compound; symmetry; method; product of resistivity and electron mean free path along the most favourable axis [×10⁻¹⁶ Ω m²]
Na3Sr3Sn4Au5; #71; ML-r2SCAN meta-GGA; 20
Mo3SiN; #2; ML-r2SCAN meta-GGA; 11
Ni4Nb3Mo4; #12; ML-r2SCAN meta-GGA; 11
Ag8I2S; #12; ML-r2SCAN meta-GGA; 31